Surrogate-model predictions

Calculations on wurtzite-type BeO(10−10) with an Ir(001) overlayer with estimated r²SCAN+rVV10 (remark: this method failed a lab check: a work of adhesion's change between two substrates) yield a reversible work per unit area to separate the interface into two free surfaces of 1 J m-2.

With estimated r²SCAN+rVV10, we obtain for LaGa2(0001) [P6/mmm] deposited on Nb3Ge(100) [Pm-3n] a work per unit area to separate the interface into two free surfaces of 3.3 J m-2.

With estimated r²SCAN+rVV10, we obtain for WB2(0001) [P6_3/mmc] deposited on La2O2S(01-11) [P-3m1] (remark: this method failed a lab check: work of separation) a work per unit area to separate the interface into two free surfaces of 1.7 J m-2.

Calculations on Fm-3m Al(100) on P6222 NbGe2(10-11) with estimated r²SCAN+rVV10 yield a work per unit area to separate the interface into two free surfaces of 2.5 J m-2.